These calculated values have been blurred a little, so none is exact.

Approximate DFT-HSE06 | a beryllium divacancy in wurtzite beryllium oxide (remark: v_Be–v_Be can rearrange into a lower defect) | (-1/-2) thermodynamic transition level above the valence band edge | 2.8 eV
Note on the complex formed by a W-on-In substitution and a native O interstitial in bixbyite indium oxide: complex binding energy (W_In[+3] + Oᵢ[0] -> (W_In-Oᵢ)[+3], isolated defects minus complex) with approximate DFT-r2SCAN is about 0.46 eV.
Here the (-1/-2) thermodynamic transition level above the valence band edge for the complex formed by a substitutional Au atom and a substitutional P atom in silicon (remark: at or just beyond a band edge in HSE06) is given by approximate DFT-HSE06 as 1.41 eV.
The short answer is that the approximate r²SCAN (VASP, relaxed) ΔE_seg (bulk reference) for a-Ti₀.₅₀Si₀.₅₀/Si interface model 22 with B_Si in plane 3 (site 1, 4 Si in the first shell) is -0.14 eV.
At the approximate DFT-r2SCAN level, the (0/-2) thermodynamic transition level above the valence band edge for the complex formed by an Al-on-Si substitution and an As-on-Si substitution in α-quartz silica is about 4.5 eV.
The E_seg (relative to bulk Si₀.₂₅Ge₀.₇₅) obtained with approximate DFT-r2SCAN for In in place of Ge or Si at the interface of Ge on Si0.25Ge0.75(001) (1.59×10¹⁴ per cm²) (remark: the alloy is an ordered stand-in) is -0.09 eV.
For a system consisting of I4̄ Ni₃P (101)/Pnma SrCaSi (100) (remark: this method failed a lab check: work of separation), the approximate r²SCAN+rVV10 work of separation is about 2.0 J/m2.
